Surrogate-model predictions

## bulk 2H-WSe2, complex of the C_i defect and an empty Se lattice site at nearest-neighbour separation
ML-estimated HSE06 results
remark: shallow levels aren't counted
+2/+1 level relative to the VBM: 0.07 eV

## θ-Al2O3, F substituting for O paired with the Mn_Al substitutional defect at nearest-neighbour distance
ML-HSE06 results
remark: shallow levels aren't counted
+1/0 thermodynamic level (from VBM): 2.43 eV

## monoclinic HfO2, K_i defect and the Si-on-Hf substitution side by side
surrogate HSE06 results
remark: shallow levels aren't counted
+1/0 level, VBM-referenced: 4.53 eV

## cubic Y2O3 [Ia-3], Al_Y-As_Y pair
ML-estimated HSE06 results
remark: shallow levels aren't counted
thermodynamic -2/-3 level above the valence band: 5.33 eV